Neural-network predictions:

Q: What does ML-r²SCAN give for TbNiGa2 in R-3?
A: The bulk modulus K is 103 GPa.

Q: What does ML-r²SCAN give for V5Cr5P6 in I222?
A: The resistivity ρ at 300 K is 118 uOhm cm.

Q: What does ML-r²SCAN+rVV10 give for amorphous Si55Al35Ca10 oxide (remark: a learned potential made the glass)?
A: The mass density is 2.53 g/cm3.

Task: estimate the ML-PBEsol result for the FrTh2Te3 (0001) surface in P-3m1.
Answer: WF 1.52 eV

Task: estimate the ML-r²SCAN+rVV10 result for Mg2HgS3 in Fdd2.
Answer: electron effective mass 0.262 m₀

Q: What does ML-r²SCAN+U give for the åkermanite-type Sr2CuSi2O7 (110) surface (from the bulk band edges)?
A: The ionization energy is 5.42 eV.

Task: estimate the ML-r²SCAN+rVV10 result for K2AgAlAs2 in Ibam.
Answer: electron effective mass 0.165 m₀

Task: estimate the ML-r²SCAN+rVV10 result for yttrium scandate (001) on a zinc telluride (100) substrate (remark: this method failed a lab check).
Answer: ideal work of separation (W_sep) 0.86 J m-2